ML estimates for materials that may not exist.

When Se6H11N3S6 [P-1, triclinic] is calculated with ML-r2SCAN+rVV10 shifted to the HSE06 gap, the linear absorption coefficient (direct transitions, 589 nm) is 0 per μm.

We ran ML-r2SCAN shifted to the HSE06 gap on CaU2NiO8 [R-3c, rhombohedral] and found that its linear absorption coefficient (direct transitions, 589 nm) is 0 per μm.

We ran ML-r2SCAN+rVV10 shifted to the HSE06 gap on Mg2CdBeSe4 [I-42m, tetragonal] and found that its linear absorption coefficient (direct transitions, 589 nm) is 0 per μm.

When Cs4SrU3O12 [Im-3m, cubic] is calculated with ML-r2SCAN shifted to the HSE06 gap, the linear absorption coefficient (direct transitions, 589 nm) is 0 per μm.

We ran ML-r2SCAN shifted to the HSE06 gap on YMgPO [P-1] and found that its linear absorption coefficient (direct transitions, 589 nm) is 0 per μm.

When Cu3InSiS4 [Cc, monoclinic] is calculated with ML-r2SCAN shifted to the HSE06 gap, the linear absorption coefficient (direct transitions, 589 nm) is 1 per μm.

When Tl2CuI3 [Pnnm, orthorhombic] is calculated with ML-r2SCAN+rVV10 shifted to the HSE06 gap, the linear absorption coefficient (direct transitions, 589 nm) is 0 per μm.

When Ag7Cd4CrSi4S16 [P1] is calculated with ML-r2SCAN shifted to the HSE06 gap, the linear absorption coefficient (direct transitions, 589 nm) is 1 per μm.

We ran ML-r2SCAN shifted to the HSE06 gap on CuPaS3 [Pnma] and found that its linear absorption coefficient (direct transitions, 589 nm) is 22 per μm.

We ran ML-r2SCAN+rVV10 shifted to the HSE06 gap on BiTe2Br4 [P-1, triclinic] and found that its linear absorption coefficient (direct transitions, 589 nm) is 12 per μm.

We ran ML-r2SCAN shifted to the HSE06 gap + spin-orbit coupling on BaBiScS4 [P21/m] and found that its linear absorption coefficient (direct transitions, 589 nm) is 1 per μm.

We ran ML-r2SCAN+U shifted to the HSE06 gap on Mg2CrO3 [C2/c, monoclinic] and found that its linear absorption coefficient (direct transitions, 589 nm) is 0 per μm.

When Li2TlDyBr6 [R-3, rhombohedral] is calculated with ML-r2SCAN+rVV10 shifted to the HSE06 gap, the linear absorption coefficient (direct transitions, 589 nm) is 0 per μm.

We ran ML-r2SCAN shifted to the HSE06 gap on AgCu2InCl8 [I422, tetragonal] and found that its linear absorption coefficient (direct transitions, 589 nm) is 1 per μm.

When RbTlPaCl6 [P312] is calculated with ML-r2SCAN+rVV10 shifted to the HSE06 gap, the linear absorption coefficient (direct transitions, 589 nm) is 0 per μm.

We ran ML-r2SCAN shifted to the HSE06 gap on YZnF5 [C2/c, monoclinic] and found that its linear absorption coefficient (direct transitions, 589 nm) is 0 per μm.

When LiCe2N3 [P2_1, monoclinic] is calculated with ML-r2SCAN shifted to the HSE06 gap, the linear absorption coefficient (direct transitions, 589 nm) is 0 per μm.

When CaNi3(P2O7)2 [P21/c] is calculated with ML-r2SCAN+U shifted to the HSE06 gap, the linear absorption coefficient (direct transitions, 589 nm) is 0 per μm.

We ran ML-r2SCAN shifted to the HSE06 gap on TlGaSi3O8 [P-1, triclinic] and found that its linear absorption coefficient (direct transitions, 589 nm) is 0 per μm.

We ran ML-r2SCAN+U shifted to the HSE06 gap on Rb2Cu3CoF10 [P-1] and found that its linear absorption coefficient (direct transitions, 589 nm) is 0 per μm.

When Rb2ZrVCl6 [C2/m, monoclinic] is calculated with ML-r2SCAN+U+rVV10 shifted to the HSE06 gap, the linear absorption coefficient (direct transitions, 589 nm) is 0 per μm.

When Li2Hg(CO3)2 [R-3, rhombohedral] is calculated with ML-r2SCAN shifted to the HSE06 gap, the linear absorption coefficient (direct transitions, 589 nm) is 0 per μm.

We ran ML-r2SCAN+U shifted to the HSE06 gap on Mn2Ti3Sb(AsO4)6 [R3, rhombohedral] and found that its linear absorption coefficient (direct transitions, 589 nm) is 0 per μm.

When Cs6Ba5Hf3GeBi8 [Fm-3, cubic] is calculated with ML-r2SCAN+rVV10 shifted to the HSE06 gap, the linear absorption coefficient (direct transitions, 589 nm) is 18 per μm.

We ran ML-r2SCAN shifted to the HSE06 gap on P2F5 [C2/c] and found that its linear absorption coefficient (direct transitions, 589 nm) is 0 per μm.

When Ca2Fe(AsO3)2 [C2/m, monoclinic] is calculated with ML-r2SCAN+U shifted to the HSE06 gap, the linear absorption coefficient (direct transitions, 589 nm) is 0 per μm.

We ran ML-r2SCAN+U shifted to the HSE06 gap on Ni2MgFeSi4O12 [C2, monoclinic] and found that its linear absorption coefficient (direct transitions, 589 nm) is 0 per μm.

We ran ML-r2SCAN+rVV10 shifted to the HSE06 gap on Ba3SiTe3 [C2/m] and found that its linear absorption coefficient (direct transitions, 589 nm) is 12 per μm.

When NaKZrO3 [Cmcm] is calculated with ML-r2SCAN shifted to the HSE06 gap, the linear absorption coefficient (direct transitions, 589 nm) is 0 per μm.

We ran ML-r2SCAN+rVV10 shifted to the HSE06 gap on C6H2O2F4 [P21/c] and found that its linear absorption coefficient (direct transitions, 589 nm) is 0 per μm.

We ran ML-r2SCAN shifted to the HSE06 gap + spin-orbit coupling on PbThF6 [P2/c, monoclinic] and found that its linear absorption coefficient (direct transitions, 589 nm) is 0 per μm.

We ran ML-r2SCAN shifted to the HSE06 gap on Li7GaSi2Sn2F22 [P-3m1] and found that its linear absorption coefficient (direct transitions, 589 nm) is 0 per μm.